compound & space group & case & functional & remark & result \\
\hline
SiGe7Te7Os8Se & C2/c & (11-1) surface & ML-RPBE & - & O adsorption energy (RPBE) 0.31 eV \\
AlGa$_{3}$P$_{4}$ & No. 121 & zinc on the aluminum site ($\mathrm{Zn_{Al}}$) & ML-r2SCAN with HSE06 band edges & further charges may be stable & E(0/-) - E$_{VBM}$ 0.05 eV \\
Cs2Se3 & Cmc21 & (100) surface & ML-r2SCAN+rVV10 & - & surface energy σ 0.27 J/m2 \\
TiIr on InP(110) & - & - & ML-r2SCAN meta-GGA & - & interface energy per unit area 0.50 J/m2 \\